Estimates, from a fitted model

For each compound: ML-estimated atomic volume [Å³ per atom]; ML-estimated bulk modulus B [GPa]
La3BaLiMnO8 = 13.5, 116
ZrNiHgSe4 = 23, 51
Al0.58Ga0.42N = 10.8, 205
SbTeF5 [C2/c] = 17.7, 18.6
CaH3OF3 = 9.8, 40.0
Sr2Pd3O2 = 17.0, 99
Ba11AsIr2IO16 = 19.5, 73
SbF5 = 15.1, 14.2
Mn3Al2Si3Se12 [No. 230] = 23, 45.7
VOF4 = 13.9, 13.6
SrIrF6 = 13.4, 42.1
BaSi2I3N4O2 = 25, 19.6
Rb4CoMoC8N8Cl3 = 20, 19.7
CeTiTl = 25, 63
NaC3O4S = 14.0, 20.9
LiYSe2S6 = 23, 28.4